Compound; Symmetry; Theory; Mean electron mass [m_e]
C16H12FNCl2S; P-1; ML-r2SCAN+rVV10; 7
KFeIn4O6F3; P2_1/c; ML-r2SCAN+U; 0.3